Machine-learning estimates, not calculations

## monoclinic HfO2, Nb_Hf-W_Hf complex
ML-predicted HSE06 results
binding energy, neutral complex from neutral partners: 0.05 eV

## 4H-SiC, Cu at an interstitial site immediately neighbouring Si at a site normally held by C
ML-predicted HSE06 results
binding energy of the pair in charge state +2: 0.2 eV